A fitted model's guesses for possibly hypothetical materials:

ML-HSE06 + spin-orbit coupling run on germanium/Si0.5Ge0.4375Sn0.0625 heterostructure, strained to Ge (110) (remark: this method failed a lab check) finished: electron barrier from the first layer into the second = -0.11 eV
ML-HSE06 + spin-orbit coupling run on Hg0.5Zn0.5S/In0.1875Ga0.8125As on GaAs(001) (remark: this method failed a lab check) finished: electron barrier from the first layer into the second = 0.52 eV
ML-HSE06 + spin-orbit coupling run on indium arsenide/In0.4375Al0.5625As0.6875Sb0.3125 heterostructure, strained to In0.125Al0.875Sb (001) (remark: this method failed a lab check) finished: electron barrier from the first layer into the second = 0.78 eV
ML-HSE06 + spin-orbit coupling run on In0.3125Ga0.6875P/GaAs0.6875P0.3125 on AlAs0.5625P0.4375(001) (remark: this method failed a lab check) finished: electron barrier from the first layer into the second = -0.04 eV
ML-HSE06 + spin-orbit coupling run on Al0.0625Ga0.9375As0.5625Sb0.4375/In0.375Al0.625As heterostructure, strained to InP (001) (remark: this method failed a lab check) finished: electron barrier from the first layer into the second = 0.20 eV
ML-HSE06 + spin-orbit coupling run on In0.6875Al0.3125As/Al0.3125Ga0.6875Sb heterostructure, strained to InP (110) (remark: this method failed a lab check) finished: electron barrier from the first layer into the second = 0.48 eV
ML-HSE06 + spin-orbit coupling run on AlP0.625Sb0.375/magnesium selenide heterostructure, strained to InP (001) (remark: this method failed a lab check) finished: electron barrier from the first layer into the second = 0.30 eV
ML-HSE06 + spin-orbit coupling run on In0.1875Ga0.8125As0.0625Sb0.9375/aluminum antimonide heterostructure, strained to In0.75Al0.25As (001) (remark: this method failed a lab check) finished: electron barrier from the first layer into the second = 0.31 eV
ML-HSE06 + spin-orbit coupling run on gallium antimonide/InAs0.3125P0.6875 heterostructure, strained to GaSb (001) (remark: this method failed a lab check) finished: electron barrier from the first layer into the second = -0.57 eV
ML-HSE06 + spin-orbit coupling run on In0.5Ga0.5As0.875Sb0.125/cadmium sulfide heterostructure, strained to InP (001) (remark: this method failed a lab check) finished: electron barrier from the first layer into the second = 0.05 eV
ML-HSE06 + spin-orbit coupling run on GaAs0.9375P0.0625/zinc selenide heterostructure, strained to GaAs (110) (remark: this method failed a lab check) finished: electron barrier from the first layer into the second = 0.04 eV
ML-HSE06 + spin-orbit coupling run on Al0.125In0.875N/Mg0.3125Cd0.0625Zn0.625O heterostructure, strained to GaN (10−10) (remark: this method failed a lab check) finished: electron barrier from the first layer into the second = 0.99 eV